Estimated by a model fitted to DFT

Crystal	Functional	Remark	Result
tetragonal Nb5Se4 (100)/scheelite HfGeO4 (001) interface	surrogate r2SCAN+rVV10	this method failed a lab check: work of separation	separation work 0.6 J m-2
tetragonal Nb21S8 (100)/body-centered cubic Li (100) interface	surrogate r2SCAN+rVV10	-	separation work 1.8 J m-2
antifluorite Rh2P (110)/tetragonal TiAl3 (001) interface	surrogate r2SCAN+rVV10	-	separation work 3.8 J m-2
hexagonal Co (10-10)/L12 Ni3Si (100) interface	surrogate r2SCAN+rVV10	-	separation work 4.6 J m-2
Li (110) bonded to SrF2 (110) (fluorite structure)	surrogate r2SCAN+rVV10	this method failed a lab check: a work of adhesion's change between two substrates	ideal work of separation (W_sep) 0.7 J m-2
4H SiC (0001)A/hexagonal GaS (0001) interface	surrogate r2SCAN+rVV10	-	separation work 1.1 J m-2
monoclinic Ni3Sn4 (001)/cubic VN (100) interface	surrogate r2SCAN+rVV10	-	separation work 1.6 J m-2
body-centered cubic Nb (110)/cubic YPd3 (110) interface	surrogate r2SCAN+rVV10	-	separation work 3.9 J m-2